Calculated results with some random noise added

{"formula": "low quartz (O2Si)", "case": "Mg_Si–Ge_Si complex", "xc": "approximate hybrid DFT (HSE06)", "remark": "the host may rearrange around Ge_Si–Mg_Si(+1); the host may rearrange around Mg_Si(+1); a lower state of Mg_Si(+1) may be missing", "E_bind for Ge_Si^0 + Mg_Si^+ → (Ge_Si–Mg_Si)^+ (positive means attraction) [eV]": 0.22}
{"formula": "α-Al2O3", "sg": "R-3c", "case": "F on O's site next to Mg on Al's site", "xc": "approximate hybrid DFT (HSE06)", "E_bind for F_O^+ + Mg_Al^- → (F_O–Mg_Al)^0 (positive means attraction) [eV]": 0.68}
{"formula": "monoclinic HfO2", "case": "F_O–C_O complex", "xc": "approximate hybrid DFT (HSE06)", "E_bind for C_O^3+ + F_O^+ → (C_O–F_O)^4+ (positive means attraction) [eV]": -0.68}
{"formula": "alpha-quartz GeO2", "sg": "P3_121", "case": "v_O–Al_Ge complex", "xc": "approximate hybrid DFT (HSE06)", "remark": "a lower state of Al_Ge–v_O(+2) may be missing", "E_bind for Al_Ge^0 + v_O^2+ → (Al_Ge–v_O)^2+ (positive means attraction) [eV]": 1.08}